Machine-learning estimates for known or invented materials (not simulated directly)

At the ML-r2SCAN+rVV10 level, In₂NTi₂ (space group #166) shows a formation enthalpy of -1.0 eV/atom.
At the ML-r2SCAN meta-GGA level, LaORhSi (space group #129) shows a predicted VBM–CBM gap of 0.0 eV.
At the ML-r2SCAN+rVV10 on a learned potential's paths level, Cd diffusing interstitially in CdS (space group #216) (ion charge: 2, path: the easiest) shows an E_mig of 0.6 eV.
According to ML-r2SCAN meta-GGA, the (001) surface of PtRh₈ (space group #139) has a surface energy σ of 2.6 J/m^2.
At the ML-r2SCAN+rVV10 with HSE06 band edges level, Fe(110)/monolayer HfS₂ (remark: this method failed a lab check) shows an electron Schottky barrier of 0.3 eV.
At the ML-r2SCAN meta-GGA level, In₃Ni/a-ZrO₂, with 7 O/nm² at the interface (remark: a learned potential made the glass; this method failed a lab check) shows a Φm,eff of 4.8 eV.
According to ML-r2SCAN+rVV10 with HSE06 band edges, TiTe₂/monolayer SnSe₂ (remark: this method failed a lab check) has an electron Schottky barrier of 0.2 eV.
At the ML-PBEsol+U level, GaInMoO₆ (space group #102) shows a static dielectric constant κ of 37.
At the ML-DD-RSH-CAM level, In on Cd's site in LaY2Cd3P3Se3 (space group P21/c) (remark: further charges may be stable) shows an acceptor level (0/-1) above Ev of 1.5 eV.
At the ML-DFT (PBEsol) level, NiPdSb₂ (space group #26) shows a bulk modulus B0 of 123 GPa.
At the ML-r2SCAN with HSE06 band edges level, an Os self-interstitial (Osᵢ) in C₂GaO₁₀OsPb₂ (space group #2) (at the defect's most favorable μ limit) (remark: further charges may be stable) shows an E_form (EF at midgap) of 4.1 eV.
According to ML-r2SCAN meta-GGA, amorphous Si74Mg26 oxide (remark: a learned potential made the glass) has a predicted Eg (with band tails) of 4.5 eV.
According to ML-r2SCAN with HSE06 band edges, a film of Ru₂Si on β-Ga₂O₃(001) (remark: this method failed a lab check) has an electron Schottky barrier of 0.6 eV.
At the ML-r2SCAN with HSE06's shift level, melt-quenched amorphous (SiO₂)₀.₇₃₄(Bi₂O₃)₀.₂₂₂(Sc₂O₃)₀.₀₄₄ (remark: a learned potential made the glass; this method failed a lab check) shows a predicted Tauc gap of 4.4 eV.
According to ML-r2SCAN meta-GGA, Co₃W/a-HfSiO₄ (remark: a learned potential made the glass; this method failed a lab check) has a Φm,eff of 4.4 eV.
According to an ML model of the study of a defect (r2SCAN, against HSE06's band edges), Nb on Ti's site in Ca2TiSnO6 (space group P21/c) (remark: further charges may be stable) has a formation energy of the defect with the Fermi level at mid-gap, under growth conditions that favour it of -0.4 eV.